Estimates for ideal, clean interfaces

Calculations on Fm-3m LaBi(100) on Pm-3m Ca3BiN(110) with ML-predicted r2SCAN+rVV10 (remark: this method failed a lab check: work of separation) yield a work of separation of 0.62 J/m². Calculations on I41/a HfGeO4(001) on R-3m Ge4As2Te7(0001) with ML-predicted r2SCAN+rVV10 yield a work of separation of 0.43 J/m².